Estimated by a model fitted to DFT

At the surrogate HSE06 level, the La-on-Hf substitution in the first coordination shell of the Ag_Hf substitutional defect in monoclinic HfO2 shows a binding energy for Ag_Hf(-1) + La_Hf(-1) → Ag_Hf–La_Hf(-2) of 0.59 eV.